Surrogate-model predictions

MgAg(110) on NiSi2(111) | surrogate r2SCAN+rVV10 | W_sep: 2.03 J/m2
1T'-MoTe2(001) on Al(111) | surrogate r2SCAN+rVV10 | W_sep: 0.54 J/m2
CaPdF6(01-12) on AgGaS2(103) | surrogate r2SCAN+rVV10 | W_sep: 0.52 J/m2
hexagonal CdSe(11-20) on Bi2Te2S(0001) | surrogate r2SCAN+rVV10 | W_sep: 0.21 J/m2